Machine-learning estimates, not calculations

Formula  Space group  System  Method  Migration barrier [eV]
θ-alumina  -  interstitial fluorine diffusion, charge state +1  ML-HSE06 hybrid DFT  1.76
GaSb (gallium antimonide)  -  interstitial lutetium diffusion, charge state +3  ML-r2SCAN meta-GGA  1.36
monoclinic hafnium oxide  -  interstitial ruthenium diffusion, charge state +4  surrogate r2SCAN meta-GGA  3.2
Y2O3  Ia-3  Ni migration by the vacancy mechanism, bixbyite, on Y's site, paired with a vacancy of Y, charge -2  ML-predicted r2SCAN meta-GGA  2.49
CdTe (cadmium telluride)  -  interstitial fluorine diffusion, charge state +1  ML-predicted r2SCAN meta-GGA  0.74
β-gallium oxide  -  interstitial tungsten diffusion, charge state +2  surrogate r2SCAN meta-GGA  1.28
orthorhombic yttrium fluoride  -  V$_{\mathrm{F}}$-mediated As$_{\mathrm{F}}$ diffusion, charge state +1  ML-predicted r2SCAN meta-GGA  1.35
AlN (aluminum nitride)  -  interstitial beryllium diffusion, charge state 0  estimated HSE06 hybrid DFT  1.42
MgO (magnesium oxide)  -  V$_{\mathrm{Mg}}$-mediated Nb$_{\mathrm{Mg}}$ diffusion, charge state -1  ML-predicted r2SCAN meta-GGA  3.1
GeO2  P42/mnm  S migration by the vacancy mechanism, rutile, on O's site, paired with a vacancy of O, charge +2  ML-estimated HSE06 hybrid DFT  2.56
4H-silicon carbide  -  V$_{\mathrm{C}}$-mediated Ru$_{\mathrm{C}}$ diffusion, charge state -2  ML-predicted r2SCAN meta-GGA  4.1
tetragonal zirconia  -  interstitial molybdenum diffusion, charge state +1  surrogate r2SCAN meta-GGA  2.08
Si (silicon)  -  V$_{\mathrm{Si}}$-mediated Cu$_{\mathrm{Si}}$ diffusion, charge state 0  ML-estimated r2SCAN meta-GGA  1.07
BN  F-43m  Cu migration by the vacancy mechanism, zinc-blende, on B's site, paired with a vacancy of B, charge -5  ML-predicted r2SCAN meta-GGA  2.75
GaN  P63mc  Zr migration by the interstitial mechanism, wurtzite, charge +4  surrogate HSE06 hybrid DFT  1.75
Al  Fm-3m  Te migration by the vacancy mechanism, fcc, on Al's site, paired with a vacancy of Al  estimated r2SCAN meta-GGA  0.93
ZrSiO4  I41/amd  Sb migration by the interstitial mechanism, zircon-type, charge +5  estimated HSE06 hybrid DFT  1.78
ordered zinc-blende SiGe  -  interstitial vanadium diffusion, charge state +1  ML-estimated r2SCAN meta-GGA  1.23
β-silicon nitride  -  interstitial zinc diffusion, charge state 0  ML-estimated r2SCAN meta-GGA  0.12
Sc2O3  Ia-3  Pt migration by the interstitial mechanism, bixbyite, charge +2  ML-predicted HSE06 hybrid DFT  1.95
bulk 2H-tungsten diselenide  -  interstitial hafnium diffusion, charge state +1  estimated r2SCAN meta-GGA  1.83
α-quartz silica  -  interstitial iron diffusion, charge state 0  ML-predicted r2SCAN meta-GGA  0.26
GaAs  F-43m  Zr migration by the interstitial mechanism, zinc-blende, charge 0  ML-estimated r2SCAN meta-GGA  1.63
Cu2O  Pn-3m  I migration by the interstitial mechanism, cuprite, charge +1  ML-r2SCAN meta-GGA  0.4
SnO  P4/nmm  Br migration by the interstitial mechanism, tetragonal, charge +3  ML-r2SCAN meta-GGA  1.06
bulk 2H-tungsten disulfide  -  interstitial hafnium diffusion, charge state +2  ML-estimated r2SCAN meta-GGA  1.6
hexagonal lanthanum oxide  -  interstitial tantalum diffusion, charge state +1  ML-estimated HSE06 hybrid DFT  1.41
SrTiO3  I4/mcm  Ge migration by the interstitial mechanism, tetragonal, charge +2  surrogate r2SCAN meta-GGA  0.98
rhombohedral yttrium oxyfluoride  -  interstitial antimony diffusion, charge state +3  surrogate r2SCAN meta-GGA  1.8
Pt  Fm-3m  As migration by the vacancy mechanism, fcc, on Pt's site, paired with a vacancy of Pt  ML-predicted r2SCAN meta-GGA  0.98
ZnSe (zinc selenide)  -  interstitial manganese diffusion, charge state +1  ML-HSE06 hybrid DFT  0.5
zinc-blende ZnS  -  interstitial lithium diffusion, charge state +1  estimated HSE06 hybrid DFT  0.57